{"formula": "Cu1 Ta3 Zn8", "sg": "P3m1", "xc": "ML-DFT (r2SCAN)", "least unscreened plasma energy over polarisations [eV]": 2.7}
{"formula": "CrFe2Zn6", "sg": "P6/mmm", "xc": "ML-DFT (r2SCAN)", "least unscreened plasma energy over polarisations [eV]": 3.6}
{"formula": "Ca2 Cu1 Fe4 Sb3", "sg": "P1", "xc": "ML-DFT (r2SCAN)", "least unscreened plasma energy over polarisations [eV]": 1.4}
{"formula": "W31 Zr1", "sg": "Fm-3m", "xc": "ML-DFT (r2SCAN)", "least unscreened plasma energy over polarisations [eV]": 6.1}